Neural-network predictions for real and hypothetical materials (not calculations)

At the ML-r²SCAN+rVV10 level, amorphous Sb₁₄Se₇₂Te₁₄ (remark: a learned potential made the glass) shows a mean coordination number ⟨r⟩ of 2.2. At the ML-r2SCAN level, a neutral Si vacancy in S2CuSi4 (Cmcm) (Si-rich) shows an E_f (unrelaxed) of 1.60 eV. According to ML-r²SCAN+rVV10, the Zr(0001)/MoSi₂(001) interface (remark: this method failed a lab check) has a contact angle (CA) of 2 °. According to ML-r²SCAN shifted to the HSE06 gap, M-fergusonite ErNbO₄ has an E_onset (direct absorption, α = 10/μm) of 5.77 eV. According to ML-r2SCAN, CdZr(AsO₄)₂ (I4̄m2) has a hole effective mass along the c axis of 5.7 m0. At the ML-r2SCAN level, Zr₄V₈Fe₂₄Cu₃Ag₉ (Amm2) shows a resistivity scaling figure of merit ρλ for the best axis of 16.4 ×10⁻¹⁶ Ω m². According to ML-r2SCAN, Rh₃Au₂In₈ (Cmmm) has an Im ε_inter at ħω = 5 eV of 6.58. According to ML-r2SCAN, CuCoSn (Pnma) has a current spin polarisation P of 44 %.